Machine-learning estimates for materials that may not exist:

ML-DFT-HSE06 run on Ag₁₆Mn₈Ge₇TcO₃₂ (space group #3) finished: predicted bandgap = 1.1 eV
ML-DFT-HSE06 run on Rb₂HgI₄ (space group #62) finished: predicted bandgap = 3.0 eV
ML-DFT-HSE06 run on scandium dichloride (space group #164) finished: predicted bandgap = 0.5 eV
ML-DFT-HSE06 run on CsRbSr₈B₆N₁₂ (space group #229) finished: predicted bandgap = 3.3 eV
ML-PBE0 run on RbNa₅Zn₃O₆ (space group #11) finished: predicted bandgap = 3.8 eV
ML-DFT-HSE06 run on SrB₂S₄ (space group #9) finished: predicted bandgap = 3.8 eV
ML-DFT-HSE06 run on Cs₂AuInCl₆ (space group #225) finished: predicted bandgap = 1.3 eV
ML-DFT-HSE06 run on Al5Mo3S2O15 (space group I422) finished: predicted bandgap = 1.4 eV
ML-DFT-HSE06 run on AlMo2O5F2 (space group P4/mmm) finished: predicted bandgap = 0.5 eV
ML-DFT-HSE06 run on lithium fluoride (space group #129) finished: predicted bandgap = 10.3 eV
ML-DFT-HSE06 run on Sr₂CaN (space group #122) finished: predicted bandgap = 0.0 eV
ML-DFT-HSE06 run on Sr2PaNbTl2Cl14 (space group I4/mmm) finished: predicted bandgap = 1.9 eV